Estimated by a model fitted to DFT

## 2H-tungsten(IV) selenide, C–B complex (C(Se)–B(W))
surrogate hybrid DFT (HSE06) results
remark: shallow levels aren't counted
acceptor level (0/-) above Ev: 0.4 eV

## 3C-carborundum, O–Pd complex (O(i)–Pd(C))
ML-predicted hybrid DFT (HSE06) results
remark: shallow levels aren't counted
double donor level (2+/+) above Ev: 0.52 eV

## sinoite (disilicon dinitride oxide), Mn–vacancy complex (Mn(i)–V(N))
surrogate hybrid DFT (HSE06) results
remark: shallow levels aren't counted
acceptor level (0/-) above Ev: 4.78 eV

## ZnTe (space group F-43m), Ga on Zn's site next to interstitial Be
ML-predicted hybrid DFT (HSE06) results
remark: shallow levels aren't counted
transition level (3+/+) above Ev: 0.9 eV

## monoclinic ZrO2 (space group P21/c), F on O's site next to interstitial Cr
ML-hybrid DFT (HSE06) results
remark: shallow levels aren't counted
acceptor level (0/-) above Ev: 4.92 eV

## corundum (aluminium oxide), Cr–Cr complex (Cr(i)–Cr(i))
surrogate hybrid DFT (HSE06) results
remark: shallow levels aren't counted
donor level (+/0) above Ev: 5.33 eV

## h-BN (space group P63/mmc), Al on B's site next to Ti on B's site
estimated hybrid DFT (HSE06) results
remark: shallow levels aren't counted
acceptor level (0/-) above Ev: 4.27 eV

## 2H-MoS2 (space group P63/mmc), Mn on Mo's site next to P on S's site
ML-predicted hybrid DFT (HSE06) results
remark: shallow levels aren't counted
acceptor level (0/-) above Ev: 0.99 eV

## monoclinic hafnium dioxide, vacancy–Ag complex (V(Hf)–Ag(Hf))
surrogate hybrid DFT (HSE06) results
remark: shallow levels aren't counted
transition level (6-/7-) above Ev: 2.88 eV

## alpha-quartz silicon dioxide, Na–P complex (Na(i)–P(Si))
estimated hybrid DFT (HSE06) results
remark: shallow levels aren't counted
transition level (2+/0) above Ev: 4.39 eV

## cubic indium sesquioxide, Nb–C complex (Nb(In)–C(In))
estimated hybrid DFT (HSE06) results
remark: shallow levels aren't counted
triple donor level (3+/2+) above Ev: 2.44 eV

## monoclinic gallia, Zn–Lu complex (Zn(Ga)–Lu(Ga))
ML-hybrid DFT (HSE06) results
remark: shallow levels aren't counted
acceptor level (0/-) above Ev: 1 eV

## zinc-blende gallium(III) phosphide (space group F-43m), Cl–Al complex (Cl(i)–Al(Ga))
ML-estimated hybrid DFT (HSE06) results
remark: shallow levels aren't counted
acceptor level (0/-) above Ev: 1.13 eV

## beta-trisilicon tetranitride, Te–Sc complex (Te(N)–Sc(Si))
surrogate hybrid DFT (HSE06) results
remark: shallow levels aren't counted
donor level (+/0) above Ev: 1.28 eV

## periclase (magnesia), Se–N complex (Se(O)–N(O))
ML-estimated hybrid DFT (HSE06) results
remark: shallow levels aren't counted
double donor level (2+/+) above Ev: 1.26 eV

## α-beryllia, F–Na complex (F(i)–Na(Be))
ML-estimated hybrid DFT (HSE06) results
remark: shallow levels aren't counted
acceptor level (0/-) above Ev: 2.21 eV

## cubic BAs (space group F-43m), F on As's site next to Na on B's site
ML-predicted hybrid DFT (HSE06) results
remark: shallow levels aren't counted
acceptor level (0/-) above Ev: 1.22 eV

## diamond cubic elemental silicon (space group Fd-3m), Sn–Ru complex (Sn(Si)–Ru(Si))
ML-hybrid DFT (HSE06) results
remark: shallow levels aren't counted
donor level (+/0) above Ev: 0.86 eV

## diamond-cubic germanium, Bi-vacancy complex (V(Ge)–Bi(Ge))
ML-predicted hybrid DFT (HSE06) results
remark: shallow levels aren't counted
acceptor level (0/-) above Ev: 0.18 eV

## zinc-blende ZnS, Na–Mg complex (Na(Zn)–Mg(Zn))
ML-hybrid DFT (HSE06) results
remark: shallow levels aren't counted
acceptor level (0/-) above Ev: 0.08 eV

## tetragonal strontium titanium oxide (space group I4/mcm), Ti–Fe complex (Ti(i)–Fe(Ti))
surrogate hybrid DFT (HSE06) results
remark: shallow levels aren't counted
transition level (5+/4+) above Ev: 0.46 eV

## wurtzite aluminium nitride (space group P6_3mc), O–Cl complex (O(N)–Cl(N))
surrogate hybrid DFT (HSE06) results
remark: shallow levels aren't counted
transition level (3+/+) above Ev: 3.8 eV

## rhombohedral LaAlO3 (space group R-3c), vacancy of La next to interstitial Co
ML-estimated hybrid DFT (HSE06) results
remark: shallow levels aren't counted
double donor level (2+/+) above Ev: 0.4 eV

## α-SnO (space group P4/nmm), Hf on Sn's site next to interstitial Fe
ML-estimated hybrid DFT (HSE06) results
remark: shallow levels aren't counted
double donor level (2+/+) above Ev: 0.51 eV